NaBNH5 [Pbca], at 300 K / ML-r²SCAN / lattice thermal conductivity without isotope scattering 1.61 W/(m·K)
Ag3Sn/O-terminated diamond(111) metal-semiconductor junction / ML-r²SCAN / interfacial energy γ -1.36 J/m²